Values estimated by a neural network for known or invented materials (not first-principles results)

Q: What does ML-r2SCAN+U give for CdCr2O7 in C2/c, #15?
A: The shear modulus of elasticity is 14.6 GPa.

Q: What does ML-r2SCAN+U give for MnInGaO4 in Imma, #74?
A: The shear modulus of elasticity is 65 GPa.

Q: What does ML-r²SCAN give for CaY4Al5 in P4/mmm, #123?
A: The shear modulus of elasticity is 35.1 GPa.

Task: estimate the ML-r²SCAN result for ScAu in Pnma, #62.
Answer: shear modulus of elasticity 32.6 GPa

Q: What does ML-r2SCAN+rVV10 give for C10H18BF3NO3PS in P-1, #2?
A: The shear modulus of elasticity is 5.3 GPa.

Q: What does ML-r2SCAN+U give for FeAl(PO4)2 in C2, #5?
A: The shear modulus of elasticity is 18.8 GPa.

Q: What does ML-r²SCAN give for Eu3Ti4Si2Ni2Pt4 in I4/mmm, #139?
A: The shear modulus of elasticity is 48.9 GPa.

Task: estimate the ML-r²SCAN result for Be3ZnSi6O16 in I-4, #82.
Answer: shear modulus of elasticity 46.8 GPa

Q: What does ML-r²SCAN give for Ga3Zr8 in P4/mmm?
A: The shear modulus of elasticity is 48.7 GPa.

Q: What does ML-r2SCAN+rVV10 give for NaInSe2 in P-4m2?
A: The shear modulus of elasticity is 8.8 GPa.

Task: estimate the ML-r2SCAN+rVV10 result for Hf2ZrGe3Sb2Te in Pnma.
Answer: shear modulus of elasticity 73 GPa

Task: estimate the ML-r2SCAN+rVV10 result for AuBiSb2 in C2/m, #12.
Answer: shear modulus of elasticity 25.1 GPa